Estimated by a model fitted to DFT

ML-predicted HSE06 gives the carbon interstitial adjacent to zirconium substituting for aluminum in AlN a binding energy (positive if they attract) (Zr_Al(+1) + C_i(+1) → Zr_Al–C_i(+2)) of -0.04 eV. ML-predicted HSE06 gives magnesium substituting for silicon adjacent to beryllium substituting for silicon in beta-Si₃N₄ a binding energy (positive if they attract) (Be_Si(-2) + Mg_Si(-2) → Be_Si–Mg_Si(-4)) of -2.15 eV. estimated HSE06 gives the vanadium interstitial adjacent to lithium substituting for tin in rutile SnO₂ (P4₂/mnm) a binding energy (positive if they attract) (Li_Sn(-3) + vanadium_i(+2) → Li_Sn–vanadium_i(-1)) of 4.09 eV. surrogate HSE06 predicts that interstitial Cl next to interstitial Co in alpha-Al2O3 (R-3c) has a binding energy (positive if they attract) (Cl_i(-1) + Co_i(-1) → Cl_i–Co_i(-2)) of 0.51 eV. estimated HSE06 predicts that zinc substituting for cerium adjacent to sodium substituting for cerium in cubic CeO₂ has a binding energy (positive if they attract) (Na_Ce(+1) + Zn_Ce(0) → Na_Ce–Zn_Ce(+1)) of 1.19 eV. ML-predicted r2SCAN predicts that Sc migration by the interstitial mechanism in HfZrO4 (Pc) (ordered ferroelectric, charge +3) has a migration barrier of 2.44 eV. ML-predicted HSE06 predicts that scandium substituting for gallium adjacent to arsenic substituting for gallium in GaN has a binding energy (positive if they attract) (As_Ga(0) + Sc_Ga(0) → As_Ga–Sc_Ga(0)) of 0.25 eV. ML-estimated HSE06 gives yttrium substituting for tungsten adjacent to rhenium substituting for tungsten in tungstenite (WS₂) (P6₃/mmc) (remark: shallow levels aren't counted) a transition level above valence band (0/-1) of 0.24 eV.